Compound	Symmetry	Case	Theory	Remark	VBM depth below vacuum [eV]
HgS$_3$TlY	Cmcm, no. 63	(111) facet, from the bulk band edges	ML-r2SCAN+rVV10	-	5.48
Ca$_2$MgSe$_3$	P1, no. 1	(001) facet, from the bulk band edges	ML-HSE06	-	5.46
Dy2O2(CN2)	No. 164	(0001) surface, from the bulk band edges	ML-HSE06	4f levels left out	6.76
Br$_3$H$_3$NY	P$\bar{1}$, no. 2	(110) facet, from the bulk band edges	ML-r2SCAN+rVV10	-	7.29
Ba$_2$CoCu$_2$F$_{12}$	P$\bar{1}$, no. 2	(1$\bar{1}$0) facet, from the bulk band edges	ML-r2SCAN+U	-	7.49
C$_2$CdO$_6$Sr	P2$_1$/m, no. 11	(10$\bar{1}$) facet, from the bulk band edges	ML-r2SCAN	-	6.44
AgBa$_2$Li$_3$Te$_4$	Pmc2$_1$, no. 26	(112) facet, from the bulk band edges	ML-r2SCAN	-	4.57
CrHfMn$_2$O$_6$	P2$_1$/c, no. 14	(10$\bar{1}$) facet, from the bulk band edges	ML-HSE06	-	6.05
Li$_2$MnO$_6$Te	R3, no. 146	(11$\bar{2}$0) facet, from the bulk band edges	ML-r2SCAN	-	8.05
tristrontium tungstate	R$\bar{3}$, no. 148	(01$\bar{1}$8) facet, from the bulk band edges	ML-HSE06	-	5.55
calcium monoselenide	Pm$\bar{3}$m, no. 221	(100) facet, from the bulk band edges	ML-HSE06	-	5.79
BiMg$_2$S$_6$V	Pnma, no. 62	(301) facet, from the bulk band edges	ML-HSE06	-	6.74